Machine-learning estimates, not calculations

1. monoclinic hafnia in P2_1/c, Ta–As defect pair (TaHf–AsO): ML-predicted HSE06 hybrid DFT E_b for As_O (q = +3) + Ta_Hf (q = +1) → (As_O–Ta_Hf) (q = +4) (> 0 is attractive) -0.36 eV
2. silicon, Li–Ag defect pair (Li_i–Ag_Si): ML-predicted HSE06 hybrid DFT E_b for Ag_Si (q = -1) + Li_i (q = +1) → (Ag_Si–Li_i) (q = 0) (> 0 is attractive) 0.85 eV
3. cubic boron nitride, Cr–vacancy defect pair (Cr_i–v_B): ML-HSE06 hybrid DFT E_b for v_B (q = -2) + Cr_i (q = +1) → (v_B–Cr_i) (q = -1) (> 0 is attractive) 6.12 eV
4. gallium(III) arsenide, vacancy–I defect pair (VAs–IAs): ML-predicted HSE06 hybrid DFT E_b for Fermi level at the valence band maximum (> 0 is attractive) -0.24 eV